Surrogate-model predictions

Calculations on the Ti2InN(0001)/Ir2Si(010) interface with ML-r2SCAN+rVV10 yield an interfacial work of separation of 5.9 J/m^2.

Calculations on Pm-3m YbHg(110) on Cmcm BaPd(010) with ML-r2SCAN+rVV10 yield an interfacial work of separation of 1.2 J/m^2.

With ML-r2SCAN+rVV10, we obtain for the AlB2(0001)/BeO(10-10) interface (remark: this method failed a lab check: work of separation) an interfacial work of separation of 0.8 J/m^2.

Calculations on Fm-3m Fe3Al(100) on P63/mmc MoSe2(0001) with ML-r2SCAN+rVV10 (remark: this method failed a lab check: work of separation) yield an interfacial work of separation of 1.2 J/m^2.

Calculations on the LaZn(100)/PtGe(011) interface with ML-r2SCAN+rVV10 yield an interfacial work of separation of 2.7 J/m^2.

Calculations on Pmmn RuB2(100) on I4/mcm Ta2Si(101) with ML-r2SCAN+rVV10 yield an interfacial work of separation of 4.2 J/m^2.

Calculations on the CuAu3(110)/WS2(0001) interface with ML-r2SCAN+rVV10 (remark: this method failed a lab check: work of separation) yield an interfacial work of separation of 0.9 J/m^2.

With ML-r2SCAN+rVV10, we obtain for the LaSb(100)/Cu15Si4(100) interface an interfacial work of separation of 1.8 J/m^2.

With ML-r2SCAN+rVV10, we obtain for the YbIn(110)/RbDyO2(10-14) interface (remark: this method failed a lab check: work of separation) an interfacial work of separation of 1 J/m^2.

With ML-r2SCAN+rVV10, we obtain for the TiSi2(001) (Fddd)/Ba3P2O8(0001) interface (remark: this method failed a lab check: work of separation) an interfacial work of separation of 0.5 J/m^2.

Calculations on the YRh2(100)/ZrB12(100) interface with ML-r2SCAN+rVV10 yield an interfacial work of separation of 4.5 J/m^2.

With ML-r2SCAN+rVV10, we obtain for the LaRu2(100)/PtSb(10-10) interface an interfacial work of separation of 2.6 J/m^2.

With ML-r2SCAN+rVV10, we obtain for P63/mmc La(0001) on I4/mmm TiGa3(001) an interfacial work of separation of 2.7 J/m^2.

With ML-r2SCAN+rVV10, we obtain for the ThTe(111)/TiIr3(100) interface an interfacial work of separation of 4 J/m^2.

With ML-r2SCAN+rVV10, we obtain for the RbCaF3(110)/In2Ge2O7(010) interface an interfacial work of separation of 1.1 J/m^2.

Calculations on the Nb2AlC(10-10)/MgF2(100) interface with ML-r2SCAN+rVV10 (remark: this method failed a lab check: work of separation) yield an interfacial work of separation of 0.7 J/m^2.